Li dissolved in Cu at 400 K / ML-DFT (r2SCAN) / GB segregation free energy: -0.28 eV
crystalline Ta3ZrN4 in contact with zirconia / ML-DFT (r2SCAN) (remark: a learned potential made the glass; this method failed a lab check) / effective work function: 4.26 eV
MgHgS2 (P3m1), Hg on Mg's site, in the growth that favours it most / ML-r²SCAN+rVV10 with HSE06 band edges (remark: further charges may be stable) / midgap formation energy: -0.01 eV
Au14Ga6Se80 glass / ML-r²SCAN with HSE06's shift (remark: a learned potential made the glass; this method failed a lab check) / predicted Tauc optical gap: 1.13 eV
monoclinic Sr3TiO6 (P21/c, No. 14), (010) surface / ML-DFT (r2SCAN) / E_surf: 0.81 J/m^2
trigonal Na3VO4 (P3112, No. 151), at a temperature of 300 K / ML-DFT (r2SCAN) / lattice contribution to thermal conductivity in the isotopically pure limit: 1.67 W m-1 K-1
platinum diselenide monolayer supported on HfSiS / ML-r²SCAN+rVV10 with HSE06 band edges (remark: this method failed a lab check) / n-type Schottky barrier height: 0.76 eV
hexagonal CsMn2VS6 (P63/mcm, No. 193), (0001) surface / ML-DFT (r2SCAN) / vacuum work function: 2.57 eV
In0.125Al0.3125Ga0.5625As/In0.5Al0.4375Ga0.0625As heterojunction, (001) orientation, at the in-plane lattice constant of In0.035Al0.965As / ML-HSE06+SOC (remark: this method failed a lab check) / conduction band offset of In0.5Al0.4375Ga0.0625As with respect to In0.125Al0.3125Ga0.5625As: -0.12 eV
tetragonal YCoBC (P4/nmm, No. 129) / ML-DFT (r2SCAN) / shear modulus: 81 GPa
Ni50H50 glass (density 2.518 g/cm³) / ML-r²SCAN+rVV10 (remark: a learned potential made the glass) / formation energy per atom: 0.17 eV atom⁻¹
trigonal CaSb2O6 (P-31m, No. 162), C_{Sb} defect / ML-r²SCAN with HSE06 band edges (remark: further charges may be stable) / ε(0/-1) − E_v: 2.29 eV
orthorhombic Li2MgI4 (Imm2, No. 44), I_{i} defect, defect formation energy minimized over growth conditions / ML-r²SCAN with HSE06 band edges (remark: further charges may be stable) / midgap formation energy: 2.26 eV
trigonal LaInSe3 (P3m1, No. 156) / ML-r²SCAN+rVV10 / effective mass of holes: 1.18 m₀
triclinic Zn2Ga12Si2BAs17 (P-1, No. 2) / ML-DFT (r2SCAN) / lattice contribution to the thermal conductivity at room temperature (directional average, single isotope per element, r2SCAN + BTE): 18.0 W m-1 K-1
trigonal YAl3C3 (P-31m, No. 162), P_{C} defect / ML-hybrid DFT (HSE06) (remark: further charges may be stable) / ε(+1/0) − E_v: 0.70 eV